Crystal & Space group & Method & Absorption of a small sphere in water (400 to 700 nm) [μm²/μm³] \\
\hline
Ir₁₂Zn₅Sm₅ & No. 130 & ML-r²SCAN & 13.2 \\
Au₂Pd₆Nb & No. 136 & ML-r²SCAN & 10.7 \\
PdYGe₂ & No. 63 & ML-r²SCAN & 16.9 \\
Pd₁₆VTa₃Mg₄ & No. 63 & ML-r²SCAN & 12.1 \\
Ir₂YSi₂ & No. 70 & ML-r²SCAN & 14.4 \\
Y₆Sb₅H & No. 12 & ML-r²SCAN+rVV10 & 11.7 \\
ZnAuRhHf & No. 119 & ML-r²SCAN & 12.3 \\
Zr₃AsC & No. 63 & ML-r²SCAN & 15.6 \\
Ga₂Al₆N & No. 123 & ML-r²SCAN & 5.79 \\
RuNiYb & No. 189 & ML-r²SCAN & 12.8 \\
ordered Ga₀.₂₅Al₀.₇₅ & No. 64 & ML-r²SCAN & 2.34 \\
Y5MgZr2 & I4/mcm & ML-r²SCAN & 21.2 \\